Machine-learning estimates, not calculations

HfZrO4 (Pc), nearest-neighbor pair of an extra, interstitial O atom and Li replacing a Hf atom, an ordered alloy by surrogate HSE06 -> binding energy at E_F = the conduction band's bottom -0.2 eV
3C-SiC (F-43m, no. 216), Si vacancy complexed with interstitial vanadium by ML-estimated HSE06 (remark: shallow levels aren't counted) -> transition level above valence band (+1/0) 1.29 eV
GaN, diffusing Re interstitials, q = +3, wurtzite by estimated r2SCAN -> energy barrier for diffusion (excluding formation) 1.59 eV
beta-Ga2O3, substitutional Hf on the Ga site immediately neighbouring substitutional Fe on the Ga site by ML-predicted HSE06 (remark: shallow levels aren't counted) -> position of the +1/0 level above the VBM 3.24 eV
quartz-type GeO2, N_O-Na_i complex by estimated HSE06 -> complex binding energy for total charge 0 1.19 eV
α-quartz SiO2 (P3221), nearest-neighbour pair of Y substituting for Si and Ga at a site normally held by Si by ML-HSE06 -> binding energy (attraction positive) for Ga_Si(0) + Y_Si(0) → Ga_Si–Y_Si(0) 1.19 eV
monoclinic HfO2, P_O substitutional defect paired with Sn on the Hf sublattice at nearest-neighbour distance by ML-HSE06 (remark: shallow levels aren't counted) -> transition level below conduction band (+5/+3) 3.86 eV
rutile SnO2, Te_O-Co_i pair by surrogate HSE06 (remark: shallow levels aren't counted) -> distance of the +5/+4 level below the conduction band 2.48 eV
ZrO2 (P21/c), interstitially diffusing Al carrying total charge +1, monoclinic by ML-estimated r2SCAN -> kinetic barrier to long-range diffusion 2.55 eV
BN (F-43m), migration of interstitial Cu, zinc-blende, charge 0 by ML-estimated r2SCAN -> migration barrier 0.6 eV
alpha-Al2O3 (R-3c), nearest-neighbor pair of Li in place of one Al atom and F replacing an O atom by ML-estimated HSE06 -> pair binding energy (F_O(+1) + Li_Al(0) → F_O–Li_Al(+1)) 0.86 eV
Si2N2O (Cmc21), As migration by the vacancy mechanism, orthorhombic, on N's site, paired with a vacancy of N, charge -1 by estimated r2SCAN -> migration barrier 4.41 eV